Surrogate-model predictions

- BaI2(100) with a MgAg(100) overlayer: ML-estimated r2SCAN+rVV10 (remark: this method failed a lab check: work of separation) work of separation 0.4 J m-2
- Zr3GeO8(101) with an In(101) overlayer: ML-estimated r2SCAN+rVV10 (remark: this method failed a lab check: work of separation) work of separation 1 J m-2
- Sb2Se3(100) with a NaCl(110) overlayer: ML-estimated r2SCAN+rVV10 work of separation 0.3 J m-2
- NbB(111) (CrB type) with a K(110) overlayer: ML-estimated r2SCAN+rVV10 (remark: this method has passed no lab check, and failed one on pairs that react) work of separation 1 J m-2
- I4/mcm RbN3(100) on Pnma CuSbS2(001): ML-estimated r2SCAN+rVV10 work of separation 0.4 J m-2
- P63/mmc Sr(10-11) on Im-3m Cs(110): ML-estimated r2SCAN+rVV10 work of separation 0.3 J m-2
- SrH2(100) with a Co2Si(001) overlayer: ML-estimated r2SCAN+rVV10 (remark: this method failed a lab check: work of separation) work of separation 1.6 J m-2
- I41/amd YSi2(001) on I-43d Y2C3(110): ML-estimated r2SCAN+rVV10 work of separation 2.1 J m-2
- P63/mmc Hf(0001) on Cmcm Fe3Al2Si4(001): ML-estimated r2SCAN+rVV10 work of separation 4.2 J m-2
- HoN(100) with a RuAl(100) overlayer: ML-estimated r2SCAN+rVV10 (remark: this method failed a lab check: work of separation) work of separation 3.3 J m-2
- Fd-3m Si(111) on Pnma PbCl2(001): ML-estimated r2SCAN+rVV10 work of separation 1 J m-2
- AlP(110) with a MgGeN2(010) overlayer: ML-estimated r2SCAN+rVV10 work of separation 1.6 J m-2
- Fm-3m Co2FeAl(100) on Im-3m Nb(110): ML-estimated r2SCAN+rVV10 work of separation 5.2 J m-2
- C2/m NbSb2(20-1) on P63/mmc C(0001): ML-estimated r2SCAN+rVV10 work of separation 0.4 J m-2
- trigonal SiO2(01-11) with a SrMg2Bi2(0001) overlayer: ML-estimated r2SCAN+rVV10 work of separation 1.6 J m-2
- InGaO3(0001) with a NiSi(111) overlayer: ML-estimated r2SCAN+rVV10 (remark: this method failed a lab check: work of separation) work of separation 2 J m-2
- Fm-3m Th(111) on Pnma LaYO3(100): ML-estimated r2SCAN+rVV10 (remark: this method failed a lab check: work of separation) work of separation 1.5 J m-2
- LuTaO4(010) with a NiB(010) overlayer: ML-estimated r2SCAN+rVV10 (remark: this method failed a lab check: work of separation) work of separation 0.5 J m-2
- Pnma PtSi(100) on P-6m2 InSe(0001): ML-estimated r2SCAN+rVV10 (remark: this method failed a lab check: work of separation) work of separation 0.4 J m-2
- Ti2InN(0001) with a PdGe(111) overlayer: ML-estimated r2SCAN+rVV10 work of separation 4 J m-2
- ScB2(11-20) with an YPt3(100) overlayer: ML-estimated r2SCAN+rVV10 work of separation 4.8 J m-2
- CaI2(0001) with a TiTc(110) overlayer: ML-estimated r2SCAN+rVV10 (remark: this method failed a lab check: work of separation) work of separation 0.3 J m-2
- Al5C3N(0001) with a SrHfO3(001) overlayer: ML-estimated r2SCAN+rVV10 work of separation 1.3 J m-2
- t-ZrO2(001) with a V2C(110) overlayer: ML-estimated r2SCAN+rVV10 (remark: this method failed a lab check: work of separation) work of separation 2.7 J m-2